Rough figures, taken from calculations and perturbed at random.

The approximate r2SCAN (Ansatz, on a learned potential's structure, mesh ang: 32) value of the segregation energy per defect for a Σ5(310) boundary in Cu with co-segregated O (interstitial position 1) and S (open substitutional position) is -1.5 eV.
For the shift of the electron barrier of P_Si in the film at the a-Ti0.50Si0.50/Si interface (wide sample 7, site 23, coordination: 7 Ti, 2 Si), approximate r2SCAN (Ansatz, on VASP's structure, force limit: 0.01) yields -0.04 eV.
In this work, the transition level above valence band (+4/+3) for N on O's site next to N on O's site in monoclinic ZrO2 (P21/c) at the approximate r²SCAN level is 0.73 eV.
Going by approximate r²SCAN, the partition energy (inside Al0.25Ga0.75As less inside GaAs) for the S-on-As substitutional defect at the interface of Al0.25Ga0.75As on (001)-oriented GaAs (1.56×10¹⁴ per cm²) should be about -0.16 eV.
We consider a F–Mg defect pair (F_O–Mg_Al) in alpha-Al2O3, for which the approximate HSE06 binding energy (positive if they attract) (between neutral defects) is about 8.30 eV.
In the case of the MoSi2(110)–1L GaSe interface, the unrelaxed work of separation from approximate r2SCAN+rVV10 is about 0.60 J/m².
For reference, the approximate r²SCAN segregation energy (from the interior of Ge) for lead replacing germanium or silicon at the interface between the Ge layer and the Si0.25Ge0.75(001) substrate (1.59×10¹⁴ per cm²) (remark: the alloy is an ordered stand-in) is 0.0 eV.
Within approximate r²SCAN, the upper bound on the migration barrier (in all three dimensions) for interstitial Ar (Ar_i) diffusion in rhombohedral YOF (neutral charge state) comes to 2.67 eV.
In the case of Sn substituting for Ga or In at the In0.5Ga0.5P/GaAs(001) interface (1.56×10¹⁴ per cm²), the energy relative to the main interface site (in place of Ga, in the second atomic layer of GaAs) from approximate HSE06 is about 0.0 eV.
System: tetragonal Ba2ZrO4(001) covered by cubic SrO(100); functional: approximate r2SCAN+rVV10 with HSE06 band edges; conduction offset (film less substrate): about 0.37 eV.
For a system consisting of orthorhombic SrGd2O4(001) on top of cubic CaO(100), the approximate r2SCAN+rVV10 work of separation is about 1.59 J/m².
Approximate r²SCAN puts the binding energy (positive if they attract) (Al_Ge(+1) + Si_Ge(0) → Al_Ge–Si_Ge(+1)) for an Al–Si defect pair (Al_Ge–Si_Ge) in hexagonal GeO2 at 0.42 eV.
